Machine-learning estimates, not calculations

orthorhombic Ge$_2$ON$_2$(010) grown on cubic K$_2$Pt(111) was studied in ML-estimated r2SCAN+rVV10, where its work of separation W$_{sep}$ equals 1.39 J/m².
a Rh(001)/LaScO$_3$(010) stack was studied in ML-estimated r2SCAN+rVV10 (remark: this method failed a lab check: a work of adhesion's change between two substrates), where its work of separation W$_{sep}$ equals 1.69 J/m².
cubic HfN(100) grown on tetragonal K$_2$PdCl$_4$(001) was studied in ML-estimated r2SCAN+rVV10 (remark: this method failed a lab check: work of separation), where its work of separation W$_{sep}$ equals 1.43 J/m².
F-43m GaAs(100) on R-3m LaCuO2(01-12) was studied in ML-estimated r2SCAN+rVV10, where its work of separation W$_{sep}$ equals 0.96 J/m².
Within ML-estimated r2SCAN+rVV10, cubic Li(110) grown on cubic Mo$_3$Si(110) is found to have a work of separation W$_{sep}$ of 2.5 J/m².
Within ML-estimated r2SCAN+rVV10, hexagonal SrAgP(10-12) grown on tetragonal HgI$_2$(001) is found to have a work of separation W$_{sep}$ of 1.05 J/m².
cubic MgCu$_2$(100) grown on cubic Cr$_3$Si(100) was studied in ML-estimated r2SCAN+rVV10, where its work of separation W$_{sep}$ equals 3.21 J/m².
Within ML-estimated r2SCAN+rVV10, Fd-3m C(111) on Fm-3m KCl(110) is found to have a work of separation W$_{sep}$ of 0.19 J/m².
Within ML-estimated r2SCAN+rVV10, hexagonal AuSn(10-11) grown on tetragonal CuInSe$_2$(110) (remark: this method failed a lab check: work of separation) is found to have a work of separation W$_{sep}$ of 0.79 J/m².
Within ML-estimated r2SCAN+rVV10, rhombohedral ZrCl$_2$(0001) grown on rhombohedral CaPtF$_6$(01-12) is found to have a work of separation W$_{sep}$ of 0.33 J/m².
Within ML-estimated r2SCAN+rVV10, trigonal TiS$_2$(0001) grown on trigonal MgAl$_2$C$_2$(0001) is found to have a work of separation W$_{sep}$ of 1.44 J/m².
Within ML-estimated r2SCAN+rVV10, tetragonal MoB(001) grown on cubic Cr(100) is found to have a work of separation W$_{sep}$ of 4.17 J/m².
Within ML-estimated r2SCAN+rVV10, hexagonal Be(0001) grown on cubic Li$_2$S(110) (remark: this method failed a lab check: work of separation) is found to have a work of separation W$_{sep}$ of 0.7 J/m².
rhombohedral InF$_3$(0001) grown on cubic CeO$_2$(111) was studied in ML-estimated r2SCAN+rVV10, where its work of separation W$_{sep}$ equals 0.79 J/m².
cubic TiRe(110) grown on orthorhombic ScSi(111) was studied in ML-estimated r2SCAN+rVV10, where its work of separation W$_{sep}$ equals 4.31 J/m².
Within ML-estimated r2SCAN+rVV10, Pnma CaZrO3(100) on P213 ZrOS(110) is found to have a work of separation W$_{sep}$ of 1.97 J/m².